Rough figures, taken from calculations and perturbed at random

approximate HSE gives B on Ga's site next to In on Ga's site in wurtzite GaN (P63mc) an E_b (positive = bound) for (B_Ga-In_Ga)⁺ from B_Ga⁺ + In_Ga⁰ of 0.65 eV. approximate HSE predicts that the yttrium-hydrogen pair (Y_Hf–H_i) in ferroelectric orthorhombic hafnium oxide has an E_b (positive = bound) for neutral defects of 5.17 eV. approximate HSE gives the fluorine-titanium pair (F_O–Ti_Al) in α-alumina (R-3c) a trap level E_t − E_v (0/2-) of 7.81 eV. approximate HSE gives the beryllium-germanium pair (Be_Si–Ge_Si) in 4H-silicon carbide (P6_3mc) an E_b (positive = bound) for E_F at the VBM of -0.2 eV.